formula	symmetry	case	theory	E$_{surf}$ [J/m2]
Ba$_{2}$YWO$_{6}$	R$\bar{3}$m	(0001)-oriented surface	ML-DFT-r2SCAN	1.1